Estimates, from a fitted model

Columns: ML-estimated dielectric constant; ML-estimated bulk modulus [gigapascals]; ML-estimated band gap [eV]; ML-estimated thermal conductivity λ [W/(m K)]; ML-estimated melting temperature T_m [K]
Cs2H2PtC4SN4 is 5.7, 15.5, 3.31, 1.1, 610
PbFe0.7Mn0.3O3 is 62, 105, 1.67, 1.9, 1209
ordered AgI0.5Cl0.5 is 8, 30.0, 2.63, 0.21, 674
Sb2MnCoO6 is 14, 124, 2.01, 3.8, 1378
LaSc3B4Se12 is 15, 47.4, 1.57, 1.6, 1257
MgSe9Sr3Ta2 is 27, 49.5, 1.30, 0.63, 1431
Ca0.93Sr0.07MnO3 is 40, 179, 1.47, 3.0, 1952
Sr5Ta4SiBi4O23 is 67, 97, 3.58, 1.0, 1657
Pb0.19Sn0.81S is 51, 36.3, 1.09, 0.63, 1012
Sr2HoNb0.7P0.3Tb0.018O6.036 is 23, 137, 3.95, 1.9, 2408
Be0.4Mg0.6O is 9, 168, 8.22, 20, 2303
NiZrTa2O8 is 26, 194, 3.47, 2.7, 2107
Cl2Ni2O2Sr is 7.8, 59, 2.92, 3.1, 1489
Cl3O2 is 4.3, 8.2, 3.01, 1.7, 227
LaCr2NaO8 is 10, 70, 2.51, 2.5, 1252
K3Ga2F9 is 7.3, 37.6, 8.42, 3.0, 994
AgGe2AuS6 is 10, 24.7, 2.02, 1.0, 863
Rb3GaS3 is 7.5, 21.3, 3.53, 0.9, 1048
Ce2CdGeS6 is 14, 59, 2.15, 1.2, 1530
Ba2MgGe2WS9 is 11, 38.8, 2.09, 0.9, 1297
Ca4TaAlO8 is 16, 136, 5.02, 2.0, 2141
K6W2O9 is 7.7, 35.6, 4.19, 1.3, 1135
Ba1.79Sr0.21NbAlSm0.036O6.05 is 24, 160, 3.82, 3.2, 2188
La3TaO7 is 27, 124, 4.29, 1.3, 2482
cubic CaTlF3 is 15, 51, 5.60, 1.4, 1138
triclinic Sr2Cu(SeO3)3 (P-1) is 8, 49.1, 2.81, 1.8, 1124
Sr2Cd(FO)2 is 15, 86, 4.26, 2.2, 1660
Sr4SmB3O10 is 11, 83, 5.80, 1.4, 1803
CaHfGeO5 is 17, 114, 5.33, 3.7, 1939
Sr2Cu(SO3)3 is 7.3, 47.8, 3.01, 1.9, 1025
SmTiTaS6 is 45, 56, 0.72, 1.5, 1511
MgLi2O2 is 9, 105, 7.23, 15, 1836